Estimates, from a fitted model

compound | ML-estimated κ_L [W m⁻¹ K⁻¹]
V$_{0.5}$Ni$_{0.5}$Fe$_{0.95}$Sb 3.62
ScPdIn 3.84
ZnCu2GeO4 2.84
GaGeBi3O7 0.97
CuBiVO 3.44
Nb$_{0.86}$Co$_{0.9}$Ru$_{0.1}$Sb 3.32
Ba$_{0.23}$Eu$_{0.69}$Sb$_{12.04}$Fe$_4$ 1.55
Cu$_{0.01}$In$_{0.4}$Bi$_{1.6}$S$_3$ 0.86
Ta$_{0.7857}$Nb$_{0.0243}$CoSb (F$\bar{4}$3m) 2.90
Rb$_2$Ga$_2$Sb$_3$ 1.12
SnP7Cu3 3.94
Cu$_{0.01}$Sb$_2$Te$_2$Se$_{0.97}$S$_{0.03}$ 0.75
HgGeCu2O4 1.37
Nb$_5$GeSb$_3$ 4.28
Cd$_{0.5}$In$_{1.5}$Ga$_{0.75}$Li$_{0.25}$Te$_4$ 1.23
EuGe$_2$As$_2$ 2.90